Surrogate-model predictions

Compound & Symmetry & System & Theory & Remark & Result \\
\hline
ZnTe & F-43m & C_i-Mn_i pair & ML-HSE06 & shallow levels aren't counted & position of the 0/-1 level above the VBM 1.37 eV \\
bixbyite In2O3 & Ia-3 & Ca occupying one In site adjacent to F occupying one O site & ML-HSE06 & - & binding energy (positive if they attract) (Ca_In(-1) + F_O(+1) → Ca_In–F_O(0)) 0.73 eV \\
monoclinic ZrO2 & - & nearest-neighbour configuration of one H atom in an interstitial position and an interstitial Co atom & ML-HSE06 & - & stabilization energy of the pair in Co_i(0) + H_i(-1) → Co_i–H_i(-1) 0.36 eV \\
4H-SiC & - & one N atom in place of a host C atom adjacent to the Cl-on-C substitution & ML-estimated HSE06 & shallow levels aren't counted & transition level above valence band (+4/+3) 1.23 eV \\
HfZrO4 & Pc & nearest-neighbor pair of Sc on the Zr site and In replacing a Zr atom, an ordered alloy & estimated HSE06 & shallow levels aren't counted & 0/-2 ionization level above the VBM 1.18 eV \\
Si-I & - & one Mg atom in place of a host Si atom paired with P on the Si sublattice at nearest-neighbour distance & surrogate HSE06 & - & binding energy of the pair in charge state +1 0.97 eV \\
HfO2 & Pca21 & B-on-Hf substitution next to the O monovacancy & ML-HSE06 & shallow levels aren't counted & ε(-2/-3) above the valence band maximum 5.29 eV \\
quartz-type GeO2 & - & N in place of one O atom next to a Cu_i interstitial & ML-HSE06 & shallow levels aren't counted & transition level above valence band (+3/+2) 0.15 eV \\
AlAs & F-43m & interstitial La diffusion, zinc-blende, charge +3 & surrogate r2SCAN & - & kinetic barrier to long-range diffusion 1.75 eV \\
zinc-blende GaAs & - & complex of substitutional arsenic on the gallium sublattice and tungsten replacing a gallium atom & ML-predicted HSE06 & - & binding energy for E_F pinned at the valence band's top -0.98 eV \\
cubic Y2O3 & - & Ca at a site normally held by Y adjacent to one Zn atom in place of a host Y atom & ML-HSE06 & - & binding energy (positive if they attract) (Fermi level at mid-gap) -0.08 eV \\
wurtzite AlN & P63mc & one Y atom in place of a host Al atom and a single Ta atom replacing Al side by side & ML-HSE06 & - & binding energy (attraction positive) for Ta_Al(+1) + Y_Al(0) → Ta_Al–Y_Al(+1) 0.27 eV \\
rock-salt MgO & - & nearest-neighbour pair of the N_i defect and a single H interstitial & surrogate HSE06 & shallow levels aren't counted & +4/+3 ionization level above the VBM 0.01 eV \\
Ga2O3 & C2/m & arsenic hopping via vacancies, β-phase, on Ga's site, paired with a vacancy of Ga, charge -1 & estimated HSE06 & - & migration barrier 3.35 eV \\
zinc-blende SiGe & F-43m & Sn in place of one Ge atom paired with a missing Si atom, an ordered alloy & ML-predicted HSE06 & - & binding energy when E_F lies at the conduction band's bottom 0.7 eV \\
CuAu-I ordered InGaAs2 & P-4m2 & Mn_In substitutional defect paired with P at a site normally held by As at nearest-neighbour distance, an ordered alloy & surrogate HSE06 & - & neutral binding energy 0.09 eV \\
HfSiO4 & I41/amd & Al_Hf-S_O complex & ML-predicted HSE06 & shallow levels aren't counted & +1/-1 thermodynamic level (from VBM) 2.23 eV \\
alpha-quartz SiO2 & P3221 & complex of an extra C atom between lattice sites and substitutional C on the O site at nearest-neighbour separation & ML-estimated HSE06 & shallow levels aren't counted & +1/0 charge-state transition energy above the VBM 3.74 eV \\
θ-Al2O3 & - & Sr on the Al sublattice with Al on the O sublattice as its nearest neighbour & estimated HSE06 & shallow levels aren't counted & -1/-2 ionization level above the VBM 5.32 eV \\
GaSb & F-43m & Pd(i) carrying total charge 0, zinc-blende & estimated r2SCAN & - & migration barrier 0.32 eV \\
orthorhombic Si2N2O & - & substitutional Cd on the Si site and Sr substituting for Si on neighbouring sites & ML-HSE06 & - & binding energy for E_F pinned at the valence band's top 0.98 eV \\
TiC & Fm-3m & Zr(Ti) diffusing via V(Ti), rock-salt & ML-estimated r2SCAN & - & hopping barrier for long-range diffusion 5.31 eV \\
B4 ZnO & - & substitutional Ta on the Zn site as a nearest neighbour of one Li atom in place of a host Zn atom & ML-predicted HSE06 & shallow levels aren't counted & thermodynamic charge transition level (+2/+1) from the valence band 2.2 eV \\
zinc-blende InP & F-43m & nearest-neighbour configuration of a single Si atom replacing P and N at an interstitial site & ML-HSE06 & shallow levels aren't counted & 0/-1 level below the conduction band minimum 0.23 eV \\
Sc2O3 & - & vacancy-assisted Y on Sc sites (with V_Sc) carrying total charge -3, bixbyite & ML-predicted HSE06 & - & diffusion barrier 2.75 eV \\
2H-WS2 & P63/mmc & Mg on W's site next to a vacancy of W & ML-predicted HSE06 & shallow levels aren't counted & -2/-3 ionization level above the VBM 1.25 eV \\
CoSi2 & Fm-3m & Au_Si with a neighbouring V_Si, fluorite-type & ML-r2SCAN & - & activation energy for migration 1.77 eV \\
bulk 2H-WSe2 & - & O on Se's site next to Si on Se's site & estimated HSE06 & - & binding energy of the neutral pair 0.16 eV \\
InGaZnO4 & P2/m & nearest-neighbor pair of P replacing a Ga atom and a La_Zn substitution, an ordered alloy & ML-estimated HSE06 & - & defect-pair binding energy for La_Zn(+1) + P_Ga(0) → La_Zn–P_Ga(+1) 0.38 eV \\
diamond & - & S occupying one C site paired with a single Cu interstitial at nearest-neighbour distance & ML-HSE06 & shallow levels aren't counted & ε(+3/+2) above the valence band maximum 0.48 eV \\